Machine-learning estimates, not calculations

At the ML-r2SCAN+rVV10 level, the Mn3Ga (001) (I4/mmm)/SrRuO3 (010) (Pnma) interface shows a work of separation of 4.9 J m⁻².
According to ML-r2SCAN+rVV10, the Mo3Ga (100) (Pm-3n)/Ag2BaSnS4 (001) (I222) interface (remark: this method failed a lab check: work of separation) has a work of separation of 2.5 J m⁻².
According to ML-r2SCAN+rVV10, P63/mmc Ti3SiC2(0001) on Pm-3m HoMg(100) has a work of separation of 3.5 J m⁻².
According to ML-r2SCAN+rVV10, Pm-3m TbZn(110) on Cmcm BaPd(010) has a work of separation of 1.3 J m⁻².
According to ML-r2SCAN+rVV10, the CoGe2 (110) (Cmce)/ZnCN2 (110) (I-42d) interface (remark: this method failed a lab check: work of separation) has a work of separation of 0.8 J m⁻².
According to ML-r2SCAN+rVV10, Pnma SrRuO3(100) on Fd-3m ZrW2(110) has a work of separation of 4.1 J m⁻².
At the ML-r2SCAN+rVV10 level, the TiSi2 (001) (Fddd)/MoO2 (100) (P4_2/mnm) interface shows a work of separation of 2.5 J m⁻².
At the ML-r2SCAN+rVV10 level, I4/mcm Nb5Si3(100) on Fm-3m ScS(100) shows a work of separation of 2 J m⁻².
At the ML-r2SCAN+rVV10 level, olivine-structured BeAl2O4 (101) with an Al3Sc (111) overlayer (remark: this method failed a lab check: a work of adhesion's change between two substrates) shows a work of separation of 1.4 J m⁻².
According to ML-r2SCAN+rVV10, the Cu (111) (Fm-3m)/Cu2SnTe3 (101) (Imm2) interface has a work of separation of 1.5 J m⁻².
According to ML-r2SCAN+rVV10, the Pd7Se2 (001) (P2_1/c)/IrGe (001) (Pnma) interface has a work of separation of 2.8 J m⁻².
At the ML-r2SCAN+rVV10 level, the Fe3Al2Si4 (010) (Cmcm)/LaSb (100) (Fm-3m) interface shows a work of separation of 1.5 J m⁻².
According to ML-r2SCAN+rVV10, the NbGe2 (0001) (P6_222)/ZrSi2 (010) (Cmcm) interface has a work of separation of 3.2 J m⁻².
According to ML-r2SCAN+rVV10, the ZrN (100) (Fm-3m)/ZnF2 (110) (P4_2/mnm) interface (remark: this method failed a lab check: work of separation) has a work of separation of 1.5 J m⁻².
According to ML-r2SCAN+rVV10, the MoO2 (10-1) (P2_1/c)/PbBr2 (001) (Pnma) interface (remark: this method failed a lab check: work of separation) has a work of separation of 0.3 J m⁻².
At the ML-r2SCAN+rVV10 level, P63/mmc Co(10-11) on Pnma Sr2Sn(100) (remark: this method failed a lab check: work of separation) shows a work of separation of 1.6 J m⁻².